compound, symmetry, method, Debye velocity [km s⁻¹]
LaMg5Pd2, Immm, ML-DFT (r2SCAN), 2.46
TaOF3, Aem2, ML-r2SCAN+rVV10, 3.03
Zr₃IrTe, No. 63, ML-DFT (r2SCAN), 2.75
V₆PdSi, No. 200, ML-DFT (r2SCAN), 4.14
BaSr₂CaSb₂O, No. 107, ML-r2SCAN+rVV10, 2.69
Sc₂ZrPt, No. 63, ML-DFT (r2SCAN), 2.54
AlIn₂P₃Au₁₅, No. 216, ML-DFT (r2SCAN), 1.33
KZnGaP2, I-4m2, ML-DFT (r2SCAN), 3.06
PrRhSr, P-62m, ML-DFT (r2SCAN), 1.90
Sn3Al, Pm-3m, ML-DFT (r2SCAN), 1.46
C₆H₃Cl₂OTl, No. 96, ML-r2SCAN+rVV10, 1.44
BiSb₃Te₄, No. 139, ML-r2SCAN+rVV10, 1.58
NaLaCoWO₆, No. 156, ML-r2SCAN+U, 3.26
SrCaY₂Ga₅Ge₄, No. 123, ML-DFT (r2SCAN), 2.60
TiV₂Ru₃, No. 123, ML-DFT (r2SCAN), 3.79
Ca₂ZrIn₄Pd₁₂Pt₈, No. 139, ML-DFT (r2SCAN), 2.35
Cs₆HgSe₄, No. 186, ML-r2SCAN+rVV10, 1.32
Y₆C₂OTe₃, No. 12, ML-DFT (r2SCAN), 3.48
AuGe₂, No. 225, ML-DFT (r2SCAN), 1.117
Ba₅Ca₅Ga₈Si₂, No. 123, ML-DFT (r2SCAN), 2.51
ScOF, Pnma, ML-r2SCAN+U, 4.38
HfPtGa₂, No. 123, ML-DFT (r2SCAN), 2.43
WIrAl, No. 216, ML-DFT (r2SCAN), 3.03
RuP₂O₇, No. 2, ML-DFT (r2SCAN), 3.82
ScTaRh₂, No. 123, ML-DFT (r2SCAN), 2.59
Tb4Pd7Sb6, Im-3m, ML-DFT (r2SCAN), 2.28
C₆H₂₀CuNiO₁₆, No. 2, ML-r2SCAN+U, 2.76
Ba3Ge4Ga2, C2/m, ML-DFT (r2SCAN), 2.76
EuRu₂Ge₂, No. 139, ML-DFT (r2SCAN), 2.89
CaV₂N, No. 129, ML-DFT (r2SCAN), 3.84
MnRhB, No. 189, ML-DFT (r2SCAN), 3.94
Y₃PbTe₂, No. 71, ML-r2SCAN+rVV10, 2.57